Surrogate-model predictions

{"compound": "VTc(110) (Pm-3m) deposited on ZrMo2(110) (Fd-3m)", "method": "surrogate r2SCAN+rVV10", "work of separation (WoS) [J m-2]": 5}
{"compound": "SrAg5(10-10) (P6/mmm) deposited on LaZn(110) (Pm-3m)", "method": "surrogate r2SCAN+rVV10", "work of separation (WoS) [J m-2]": 1.85}
{"compound": "BeO(11-20) (P6_3mc) deposited on RbCaF3(110) (Pm-3m)", "method": "surrogate r2SCAN+rVV10", "work of separation (WoS) [J m-2]": 0.92}
{"compound": "CuMnAs(100) (P4/nmm) deposited on CaMg2As2(0001) (P-3m1)", "method": "surrogate r2SCAN+rVV10", "remark": "this method failed a lab check: work of separation", "work of separation (WoS) [J m-2]": 1.21}